| compound | symmetry | theory | bulk modulus [GPa] |
|---|---|---|---|
| Ca2NiSi2 | C2/m | ML-DFT (r2SCAN) | 65 |
| YbHfNi4P4 | I4/mmm | ML-r²SCAN+rVV10 | 171 |
| CaLaPdSn2 | C2/m | ML-DFT (r2SCAN) | 61 |
| Lu3TiO6 | Ia-3 | ML-r²SCAN+U | 165 |
| Ag6SnBi | P-6m2 | ML-DFT (r2SCAN) | 84 |
| SrCaNb2O8 | P-1 | ML-r²SCAN+rVV10 | 80 |
| KBa2Pd | P-3m1 | ML-r²SCAN+rVV10 | 9.7 |
| LaNi2Pt | R-3m | ML-r²SCAN+rVV10 | 136 |
| Sr3Ca2Au | P4/mmm | ML-DFT (r2SCAN) | 18.9 |
| Hf4Fe3GeAsC3 | Cmcm | ML-DFT-PBEsol | 209 |
| sodium octahydrotriborate | P-1 | ML-r²SCAN+rVV10 | 14.2 |
| Re8OsPd | Pm | ML-DFT (r2SCAN) | 355 |